At the ML-r2SCAN+rVV10 level, HgGa2Se2 [P-6m2] shows an average electron effective mass of 0.22 m_e.